Machine-learning estimates, not calculations

| Compound | Theory | Remark | Ideal work of separation [J m⁻²] |
|---|---|---|---|
| Tl(0001) deposited on aluminium diboride-structured YB2(10−11) | ML-estimated r²SCAN+rVV10 | this method has passed no lab check, and failed one on pairs that react | 1.47 |
| Na(110) deposited on rock salt-structured TiC(001) | ML-estimated r²SCAN+rVV10 | this method has passed no lab check, and failed one on pairs that react | 0.93 |